Crystal; Method; Remark; Zero-frequency dielectric constant
amorphous In51Y39Sn10 oxide; ML-r²SCAN; a learned potential made the glass; 17.0
amorphous Ti50B50 oxide; ML-r²SCAN; a learned potential made the glass; 12.8
non-crystalline Si0.76Ba0.24OxNy (N/(N+O) = 0.38); ML-r²SCAN; a learned potential made the glass; 8.9
amorphous Zn40W33Ge14Al13 oxide; ML-r²SCAN; a learned potential made the glass; 10.2
non-crystalline Mg47Se22Te31; ML-r²SCAN; a learned potential made the glass; 12.6
non-crystalline Al2O3-Sc2O3-SiO2 (17.4 mol% Sc2O3 and 16.5 mol% SiO2, balance Al2O3); ML-r²SCAN; a learned potential made the glass; 9.8
non-crystalline Nb2O5-doped ZrO2 (22.7 mol% Nb2O5); ML-r²SCAN; a learned potential made the glass; 23.8
non-crystalline Ge15S57Sb16Se12; ML-r²SCAN; a learned potential made the glass; 10.5
non-crystalline ZrO2-ZnO-SiO2 (34 mol% ZnO and 11 mol% SiO2, balance ZrO2); ML-r²SCAN; a learned potential made the glass; 18.4
non-crystalline ZrO2-Ta2O5-La2O3 (23.8 mol% Ta2O5 and 16.1 mol% La2O3, balance ZrO2); ML-r²SCAN; a learned potential made the glass; 22.4
non-crystalline Hf0.54Si0.46OxNy (N/(N+O) = 0.43); ML-r²SCAN; a learned potential made the glass; 14.5
amorphous La77Al16Zr7 oxide; ML-r²SCAN; a learned potential made the glass; 24.1
non-crystalline In9Sb51Se40; ML-r²SCAN; a learned potential made the glass; 37.2
amorphous Si93Al7 oxynitride with 16% N; ML-r²SCAN; a learned potential made the glass; 4.62
non-crystalline As4Ge5Se81Te10; ML-r²SCAN; a learned potential made the glass; 10.8
non-crystalline SiO2-MgO (38 mol% MgO, balance SiO2); ML-r²SCAN; a learned potential made the glass; 6.08
non-crystalline In0.61Zn0.25Ga0.14O1.375; ML-r²SCAN; a learned potential made the glass; 15.0
non-crystalline ZnO-La2O3 (27.4 mol% La2O3, balance ZnO); ML-r²SCAN; a learned potential made the glass; 19.4
amorphous Si62Mo33Y5 oxynitride with 28% N; ML-r²SCAN; a learned potential made the glass; 9.2
non-crystalline MgO-SrO-SiO2 (26 mol% SrO and 25 mol% SiO2, balance MgO); ML-r²SCAN; a learned potential made the glass; 9.8
non-crystalline BaO-Y2O3 (27.4 mol% Y2O3, balance BaO); ML-r²SCAN; a learned potential made the glass; 17.1
non-crystalline Se82Te18; ML-r²SCAN; a learned potential made the glass; 13.1
non-crystalline Ge57Sb21Se11Te11; ML-r²SCAN; a learned potential made the glass; 28.6
non-crystalline Ge0.66Ti0.34O2; ML-r²SCAN; a learned potential made the glass; 9.2
non-crystalline Pb0.88La0.08Ge0.04O1.08; ML-r²SCAN; a learned potential made the glass; 19.0
non-crystalline Ge23S7Se26Te44; ML-r²SCAN; a learned potential made the glass; 15.8
amorphous Si69La31 oxynitride with 22% N; ML-r²SCAN; a learned potential made the glass; 11.5
amorphous As19Ge14Sb11S56; ML-r²SCAN; a learned potential made the glass; 10.1
non-crystalline In2O3-ZnO-WO3 (32.8 mol% ZnO and 10.9 mol% WO3, balance In2O3); ML-r²SCAN; a learned potential made the glass; 16.9
non-crystalline Si0.53H0.34N0.13 (density 1.908 g/cm³); ML-r²SCAN; a learned potential made the glass; 9.0
non-crystalline Si0.65Ba0.35OxNy (N/(N+O) = 0.49); ML-r²SCAN; a learned potential made the glass; 11.0
non-crystalline W0.84Ta0.16O2.92; ML-r²SCAN; a learned potential made the glass; 13.1